Estimated by a model fitted to DFT

1. cubic HfW2(100) on MgCu2-type NdPt2(100): ML-r2SCAN+rVV10 interfacial work of separation 5.2 J m⁻²